Estimated by a model fitted to DFT

| Compound | Functional | Remark | Work of separation [J/m²] |
|---|---|---|---|
| Hf2Si(211)/VNi3(101) | ML-r2SCAN+rVV10 | - | 4.88 |
| Gd2BiO2(001)/hexagonal Co(10-10) | ML-r2SCAN+rVV10 | - | 2.97 |
| SrF2(111)/Cs2Se3(110) | ML-r2SCAN+rVV10 | - | 0.23 |
| InAs(110)/KSnAs(10-10) | ML-r2SCAN+rVV10 | - | 0.61 |
| Nb4O5(201)/NiTe2(0001) | ML-r2SCAN+rVV10 | - | 1.43 |
| RuAl(100)/Ir4Si5(001) | ML-r2SCAN+rVV10 | - | 6.26 |
| I41/amd Sn(110) on P-1 Nb2Se9(001) | ML-r2SCAN+rVV10 | this method failed a lab check: work of separation | 0.69 |
| Mg(0001)/Nb-terminated NbB2(0001) interface | ML-r2SCAN+rVV10 | this method has passed no lab check, and failed one on pairs that react | 3 |
| Fm-3m HoAs(100) on I-42d MgGeAs2(100) | ML-r2SCAN+rVV10 | this method failed a lab check: work of separation | 0.98 |
| Al3Sc(111)/CoSi(110) interface | ML-r2SCAN+rVV10 | this method has passed no lab check, and failed one on pairs that react | 2.62 |
| P63/mcm Zr5Ge3(10-10) on F-43m SiGe(110) | ML-r2SCAN+rVV10 | this method failed a lab check: work of separation | 3.25 |
| P21/c Co2Al9(101) on Pna21 ZnGeN2(100) | ML-r2SCAN+rVV10 | this method failed a lab check: work of separation | 2.71 |
| NiB(111)/Ta2C(10-10) | ML-r2SCAN+rVV10 | - | 5.82 |
| Fm-3m VN(100) on P-6m2 MoP(10-11) | ML-r2SCAN+rVV10 | - | 2.32 |
| Fm-3m YH2(111) on Pnma PdSi(111) | ML-r2SCAN+rVV10 | - | 1.96 |
| SrPd5(10-10)/TiSi(001) | ML-r2SCAN+rVV10 | - | 3.73 |